| Formula | Space group | Case | Theory | Remark | Result |
|---|---|---|---|---|---|
| a-Al$_{20.4}$Y$_{8.6}$La$_{5.9}$Hf$_{4.3}$O$_{60.9}$ | - | - | ML-r2SCAN+rVV10 | a learned potential made the glass | formation energy -3.5 eV/atom |
| P63mc CdSe(11-20) on P4/nmm LiOH(001) | - | - | ML-r2SCAN+rVV10 with HSE06 band edges | - | valence offset (film less substrate) 0.6 eV |
| BaLuCuTe$_{2}$S | P1, No. 1 | - | ML-DFT-r2SCAN | - | estimated band gap 0.9 eV |
| BaAg$_{2}$In$_{4}$ | Cmmm, No. 65 | - | ML-DFT-r2SCAN | - | shear modulus 17 GPa |
| a-GaTeSe (atomic ratio Ga:Te:Se = 27:56:17) | - | - | ML-DFT-r2SCAN | a learned potential made the glass | static dielectric constant 21 |
| In$_{0.75}$Ga$_{0.25}$As$_{0.4375}$P$_{0.5625}$/Ga$_{0.375}$Al$_{0.625}$Sb interface on GaSb(001) | - | - | ML-HSE06 + spin-orbit coupling | this method failed a lab check | hole barrier from the first layer into the second -0.4 eV |
| Ag$_{2}$TeO$_{2}$ | P2$_{1}$/c, No. 14 | (100)-oriented surface | ML-r2SCAN+rVV10 | - | surface energy 0.5 J/m² |
| NaLuScAgF8 | C2/m | - | ML-DFT-HSE06 | - | electronic permittivity 2.2 |
| ThCuTeS | P2$_{1}$/c, No. 14 | - | ML-DFT-r2SCAN | without LO-TO splitting | highest zone-center phonon 289 cm⁻¹ |
| Fe(110) on YAlO$_{3}$(100) | - | - | ML-r2SCAN+rVV10 | this method failed a lab check | work of separation 1.7 J/m² |
| SrCaSe2 | R-3m | (10-14) surface, from the bulk band edges | ML-DFT-r2SCAN | - | ionization energy 4.8 eV |
| crystalline W$_{3}$ZrN$_{4}$/amorphous ZrO$_{2}$ | - | - | ML-DFT-r2SCAN | a learned potential made the glass | unrelaxed work of separation 1.6 J/m² |
| KGeTiBr6 | P312 | - | ML-r2SCAN+U+rVV10 | - | hole mass 7 m_e |
| Sr$_{2}$Ta$_{5}$O$_{9}$ | P4/mmm, No. 123 | (001)-oriented surface | an ML model of the study of adsorption in HSE06+D4 (starting from r2SCAN's structures) | - | adsorption energy of CH3 by HSE06+D4 -0.1 eV |
| Ca$_{3}$SnNb$_{8}$O$_{24}$ | P1, No. 1 | - | ML-DFT-r2SCAN | - | formation energy -3.0 eV per atom |
| Al9CrO12(BO3)2 | P1 | - | ML-r2SCAN+U+rVV10 | - | estimated band gap 3.7 eV |
| monolayer GaTe on Nb2CS2 | - | - | ML-r2SCAN+rVV10 | - | unrelaxed work of separation 0.3 J/m² |
| ZnV2O6 | Pbcn | Zn and V on each other's sites, charge: 0 | ML-DFT-r2SCAN | - | energy to exchange two nearby atoms 1.6 eV |
| 1L-PtSe$_{2}$ contacted by Fe(110) | - | - | ML-r2SCAN+rVV10 with HSE06 band edges | this method failed a lab check | electron barrier 1.1 eV |
| ZnInGaTeSe$_{3}$ | P3$_{1}$, No. 144 | - | ML-r2SCAN+rVV10 | - | formation energy -0.7 eV per atom |
| CaMg$_{2}$Bi$_{2}$(0001)/SnO(001) | - | - | ML-r2SCAN+rVV10 with HSE06 band edges | - | valence offset (film less substrate) 0.9 eV |
| Co$_{2}$AlB$_{2}$ | Pna2$_{1}$, No. 33 | (210)-oriented surface | ML-DFT-r2SCAN | - | adsorption energy of H by r2SCAN -0.5 eV |
| Ti$_{2}$Ga$_{3}$/CdSe(000$\bar{1}$) contact | - | - | ML-r2SCAN with HSE06 band edges | this method failed a lab check | electron barrier 0.1 eV |
| CoAl(110) on WO$_{3}$(010) | - | - | ML-r2SCAN+rVV10 | this method failed a lab check | work of separation 1.0 J/m² |
| 1L-MoSe$_{2}$ contacted by Sc(0001) | - | - | ML-r2SCAN+rVV10 | - | unrelaxed work of separation 2.2 J/m² |
| GaSb$_{0.6875}$As$_{0.3125}$/Al$_{0.0625}$In$_{0.9375}$P interface on AlAs$_{0.375}$Sb$_{0.625}$(001) | - | - | ML-HSE06 + spin-orbit coupling | this method failed a lab check | hole barrier from the first layer into the second 0.8 eV |
| amorphous SiO2/HfO2 with an oxide layer of 75% W and 25% Ti | - | - | ML-DFT-r2SCAN | a learned potential made the glass; this method failed a lab check; the HfO2 is largely crystalline | threshold shift -0.19 V |
| CuVTe$_{2}$ | P2/c, No. 13 | - | ML-DFT-r2SCAN | - | bulk modulus 55 GPa |
| Sc$_{4}$MgPt$_{5}$ | P4/mmm, No. 123 | - | ML-DFT-r2SCAN | - | shear modulus 45 GPa |
| La$_{3}$GaAl | Pm$\bar{3}$m, No. 221 | Ga_La + La_Ga antisite pair, charge: 0 | ML-r2SCAN+rVV10 | - | energy to exchange two nearby atoms 1.9 eV |
| PbTe(110) covered by HoMg(100) | - | - | ML-r2SCAN+rVV10 with HSE06 band edges | this method failed a lab check; 4f levels left out | electron barrier -0.1 eV |
| Rb$_{4}$CdF$_{6}$ | R$\bar{3}$c, No. 167 | at 300 K | ML-r2SCAN+U | - | isotopically pure lattice thermal conductivity 1.0 W/(m K) |